ML-r²SCAN gives SnO$_2$-WO$_3$-In$_2$O$_3$ glass (37.5 mol% WO$_3$ and 13.6 mol% In$_2$O$_3$, balance SnO$_2$) (remark: a learned potential made the glass) a dielectric constant κ (static) of 13.7.
ML-r²SCAN gives Al$_{0.87}$Mg$_{0.13}$O$_{0.57}$N$_{0.57}$ glass (remark: a learned potential made the glass) a dielectric constant κ (static) of 9.5.
ML-r²SCAN predicts that S$_{55}$Sb$_{26}$Ba$_{19}$ glass (remark: a learned potential made the glass) has a dielectric constant κ (static) of 18.4.
ML-r²SCAN gives TiO$_2$-HfO$_2$ glass (30 mol% HfO$_2$, balance TiO$_2$) (remark: a learned potential made the glass) a dielectric constant κ (static) of 26.6.
ML-r²SCAN predicts that B$_{0.58}$Si$_{0.42}$O$_{1.18}$N$_{0.35}$ glass (remark: a learned potential made the glass) has a dielectric constant κ (static) of 4.11.
ML-r²SCAN gives SiO$_2$-BaO-Na$_2$O-Y$_2$O$_3$ glass (33.1 mol% BaO, 15.3 mol% Na$_2$O and 7.4 mol% Y$_2$O$_3$, balance SiO$_2$) (remark: a learned potential made the glass) a dielectric constant κ (static) of 10.5.
ML-r²SCAN gives amorphous W66In34 oxide (remark: a learned potential made the glass) a dielectric constant κ (static) of 11.0.
ML-r²SCAN predicts that HfO$_2$-La$_2$O$_3$ glass (30.7 mol% La$_2$O$_3$, balance HfO$_2$) (remark: a learned potential made the glass) has a dielectric constant κ (static) of 22.2.
ML-r²SCAN predicts that Si$_{0.84}$Sr$_{0.16}$O$_{0.84}$N$_{0.66}$ glass (remark: a learned potential made the glass) has a dielectric constant κ (static) of 7.7.
ML-r²SCAN gives Te$_{51}$Ge$_{25}$Si$_{19}$Sb$_5$ glass (remark: a learned potential made the glass) a dielectric constant κ (static) of 19.3.
ML-r²SCAN predicts that Te$_{42}$Se$_{37}$Ge$_{21}$ glass (remark: a learned potential made the glass) has a dielectric constant κ (static) of 15.6.
ML-r²SCAN predicts that amorphous Mg8Sb12Te78S2 (remark: a learned potential made the glass) has a dielectric constant κ (static) of 37.0.
ML-r²SCAN gives ZnO-SnO$_2$-MgO-In$_2$O$_3$ glass (33.2 mol% SnO$_2$, 25.7 mol% MgO and 7 mol% In$_2$O$_3$, balance ZnO) (remark: a learned potential made the glass) a dielectric constant κ (static) of 13.9.
ML-r²SCAN gives ZrO$_2$-Bi$_2$O$_3$-Ta$_2$O$_5$ glass (24.8 mol% Bi$_2$O$_3$ and 17 mol% Ta$_2$O$_5$, balance ZrO$_2$) (remark: a learned potential made the glass) a dielectric constant κ (static) of 24.5.
ML-r²SCAN gives Ca$_{0.52}$Si$_{0.48}$O$_{1.09}$N$_{0.26}$ glass (remark: a learned potential made the glass) a dielectric constant κ (static) of 10.4.
ML-r²SCAN predicts that amorphous Hf44Zn35B21 oxide (remark: a learned potential made the glass) has a dielectric constant κ (static) of 14.4.
ML-r²SCAN gives SiO$_2$-B$_2$O$_3$-Al$_2$O$_3$-ZnO glass (14.4 mol% ZnO, 10.2 mol% B$_2$O$_3$ and 9.6 mol% Al$_2$O$_3$, balance SiO$_2$) (remark: a learned potential made the glass) a dielectric constant κ (static) of 4.89.
ML-r²SCAN predicts that Se$_{71}$Sb$_{26}$La$_3$ glass (remark: a learned potential made the glass) has a dielectric constant κ (static) of 22.4.
ML-r²SCAN predicts that Y$_2$O$_3$-Ga$_2$O$_3$ glass (45 mol% Ga$_2$O$_3$, balance Y$_2$O$_3$) (remark: a learned potential made the glass) has a dielectric constant κ (static) of 15.6.
ML-r²SCAN gives BaO-doped HfO$_2$ glass (13 mol% BaO) (remark: a learned potential made the glass) a dielectric constant κ (static) of 17.7.
ML-r²SCAN predicts that In$_2$O$_3$-SiO$_2$-Al$_2$O$_3$-ZnO glass (33.6 mol% SiO$_2$, 14.5 mol% Al$_2$O$_3$ and 13.7 mol% ZnO, balance In$_2$O$_3$) (remark: a learned potential made the glass) has a dielectric constant κ (static) of 11.4.
ML-r²SCAN gives Al$_2$O$_3$-ZrO$_2$-SiO$_2$-GeO$_2$ glass (24.8 mol% SiO$_2$, 24.2 mol% Al$_2$O$_3$ and 8.7 mol% GeO$_2$, balance ZrO$_2$) (remark: a learned potential made the glass) a dielectric constant κ (static) of 11.4.
ML-r²SCAN predicts that SiO$_2$-Ta$_2$O$_5$-Al$_2$O$_3$-TiO$_2$ glass (23.5 mol% Ta$_2$O$_5$, 16.1 mol% TiO$_2$ and 10.7 mol% Al$_2$O$_3$, balance SiO$_2$) (remark: a learned potential made the glass) has a dielectric constant κ (static) of 9.2.
ML-r²SCAN gives Al$_2$O$_3$-Nb$_2$O$_5$-TiO$_2$ glass (24.6 mol% TiO$_2$ and 17.5 mol% Nb$_2$O$_5$, balance Al$_2$O$_3$) (remark: a learned potential made the glass) a dielectric constant κ (static) of 13.7.